Surrogate-model predictions for possibly hypothetical materials:

## AgInP2Se6 bilayer
ML-r²SCAN+rVV10 results
remark: this method failed a lab check
work of separation: 0.27 J/m²

## bilayer HfTeSe
ML-r²SCAN+rVV10 results
remark: this method failed a lab check
work of separation: 0.29 J/m²

## bilayer SnSb2Te4
ML-r²SCAN+rVV10 results
remark: this method failed a lab check
work of separation: 0.33 J/m²

## PbAs2Nb4 bilayer
ML-r²SCAN+rVV10 results
remark: this method failed a lab check
work of separation: 0.46 J/m²

## bilayer ThTe3
ML-r²SCAN+rVV10 results
remark: this method failed a lab check
work of separation: 0.29 J/m²

## bilayer FeGa2S4
ML-r²SCAN+rVV10 results
remark: this method failed a lab check
work of separation: 0.26 J/m²

## LaBi2Te2S2 bilayer
ML-r²SCAN+rVV10 results
remark: this method failed a lab check
work of separation: 0.31 J/m²

## bilayer NaNbCl6
ML-r²SCAN+rVV10 results
remark: this method failed a lab check
work of separation: 0.22 J/m²

## HfAgGa2Te6 bilayer
ML-r²SCAN+rVV10 results
remark: this method failed a lab check
work of separation: 0.31 J/m²

## Ta3GeTe6 bilayer
ML-r²SCAN+rVV10 results
remark: this method failed a lab check
work of separation: 0.36 J/m²

## GeTe bilayer
ML-r²SCAN+rVV10 results
remark: this method failed a lab check
work of separation: 0.34 J/m²

## Ta2Pd3Te5 bilayer
ML-r²SCAN+rVV10 results
remark: this method failed a lab check
work of separation: 0.35 J/m²

## As2NO5(OH) bilayer
ML-r²SCAN+rVV10 results
remark: this method failed a lab check
work of separation: 0.27 J/m²

## bilayer HfNI
ML-r²SCAN+rVV10 results
remark: this method failed a lab check
work of separation: 0.28 J/m²

## PtCoSeO6 bilayer
ML-r²SCAN+rVV10 results
remark: this method failed a lab check
work of separation: 0.44 J/m²

## LiAuBr4 bilayer
ML-r²SCAN+rVV10 results
remark: this method failed a lab check
work of separation: 0.23 J/m²

## ZnSeO3(H2O) bilayer
ML-r²SCAN+rVV10 results
remark: this method failed a lab check
work of separation: 0.27 J/m²

## bilayer Ni3Te4
ML-r²SCAN+rVV10 results
remark: this method failed a lab check
work of separation: 0.60 J/m²

## GeSe2 bilayer
ML-r²SCAN+rVV10 results
remark: this method failed a lab check
work of separation: 0.26 J/m²

## Ta2NiS6 bilayer
ML-r²SCAN+rVV10 results
remark: this method failed a lab check
work of separation: 0.33 J/m²

## ThS3 bilayer
ML-r²SCAN+rVV10 results
remark: this method failed a lab check
work of separation: 0.28 J/m²

## bilayer CrOCl
ML-r²SCAN+rVV10 results
remark: this method failed a lab check
work of separation: 0.24 J/m²

## Co(OH)2 bilayer
ML-r²SCAN+rVV10 results
remark: this method failed a lab check
work of separation: 0.62 J/m²

## bilayer CrPS3
ML-r²SCAN+rVV10 results
remark: this method failed a lab check
work of separation: 0.27 J/m²